Machine-learning estimates, not calculations

Task: estimate the surrogate HSE06 result for a nearest-neighbor pair of S at an O site and Na at a Hf site in monoclinic HfO2.
Answer: reaction energy gain for Na_Hf(-1) + S_O(+4) → Na_Hf–S_O(+3) 4.76 eV